Machine-learning estimates, not calculations

cubic LaN(100)/hexagonal CuScO2(11-20) by ML-estimated r2SCAN+rVV10 -> work of separation 1.09 J/m²